# Output of a DFT surrogate for known or invented materials (not first-principles results)

When the neutral point defect v_In in NdInAu (C2/m) (indium-rich environment) is calculated with ML-r2SCAN meta-GGA, the formation energy is 1.70 eV.
We ran ML-r2SCAN meta-GGA on the neutral point defect v_W in W₂Fe₅AlB₂ (P4/mbm) (tungsten-rich environment) and found that its formation energy is 2.70 eV.
When the neutral point defect v_Fe in FeSb (P6₃/mmc) (iron-rich environment) is calculated with ML-r2SCAN meta-GGA, the formation energy is 0.23 eV.
We ran ML-r2SCAN+U on a neutral P vacancy in PO2 (Pmma) (P-rich) and found that its formation energy is 6.31 eV.
When a neutral O vacancy in Li4MnGeO6 (C2) (O-rich) is calculated with ML-r2SCAN meta-GGA, the formation energy is 3.89 eV.
When a neutral Pd vacancy in BeMo7Pd8Pt7 (Cm) (Pd-rich) is calculated with ML-r2SCAN meta-GGA, the formation energy is 1.68 eV.
We ran ML-r2SCAN+rVV10 on the neutral point defect v_S in Li₃CdAsS (R-3m) (sulfur-rich environment) and found that its formation energy is 5.02 eV.
When the neutral point defect v_O in BiRhGeO₆ (P-31c) (oxygen-rich environment) is calculated with ML-r2SCAN meta-GGA, the formation energy is 2.14 eV.
When the neutral point defect v_Au in AuZn₃ (Pmmn) (gold-rich environment) is calculated with ML-r2SCAN meta-GGA, the formation energy is 1.07 eV.
When the neutral point defect v_Sb in CsNa₃Cr₄Sb₂S₁₂ (F222) (antimony-rich environment) is calculated with ML-r2SCAN meta-GGA, the formation energy is 1.92 eV.
We ran ML-r2SCAN+U on the neutral point defect v_O in C₆H₅O₃N (P2₁) (oxygen-rich environment) and found that its formation energy is 2.27 eV.
We ran ML-r2SCAN meta-GGA on a neutral Ge vacancy in Cd2BeGeS4 (I-42m) (Ge-rich) and found that its formation energy is 0.25 eV.
We ran ML-r2SCAN meta-GGA on a neutral Bi vacancy in Au2InBi (Pm) (Bi-rich) and found that its formation energy is 0.66 eV.
We ran ML-r2SCAN+U on the neutral point defect v_O in Y₂PO₅ (R-3) (oxygen-rich environment) and found that its formation energy is 5.21 eV.
We ran ML-r2SCAN+U on the neutral point defect v_Ta in TaO (R-3m) (tantalum-rich environment) and found that its formation energy is 1.56 eV.
When the neutral point defect v_Y in YRh₂Sn (P6₃/mmc) (yttrium-rich environment) is calculated with ML-r2SCAN meta-GGA, the formation energy is 4.28 eV.
When the neutral point defect v_Ni in Zr₂NiP (P2₁/m) (nickel-rich environment) is calculated with ML-r2SCAN meta-GGA, the formation energy is 1.68 eV.
We ran ML-r2SCAN+rVV10 on a neutral Br vacancy in Fr2AuBr5 (I4mm) (Br-rich) and found that its formation energy is 0.89 eV.
We ran ML-r2SCAN meta-GGA on the neutral point defect v_Fe in Fe₃Sn (Fm-3m) (iron-rich environment) and found that its formation energy is 0.07 eV.
When the neutral point defect v_S in Bi₃Rh₃S₁₁ (Pn-3) (sulfur-rich environment) is calculated with ML-r2SCAN meta-GGA, the formation energy is 0.86 eV.
When a neutral O vacancy in Pb3SnO8 (Immm) (O-rich) is calculated with ML-r2SCAN meta-GGA, the formation energy is 1.62 eV.
When a neutral La vacancy in LaY2GaO6 (P21/c) (La-rich) is calculated with ML-r2SCAN meta-GGA, the formation energy is 12.01 eV.
When the neutral point defect v_N in C₁₀H₁₀N₄S (I-4) (nitrogen-rich environment) is calculated with ML-r2SCAN meta-GGA, the formation energy is 1.41 eV.
When the neutral point defect Va_Ni in V₄Fe₄Ni₃Rh₉ (Pmm2) (nickel-rich environment) is calculated with ML-r2SCAN meta-GGA, the formation energy is 1.78 eV.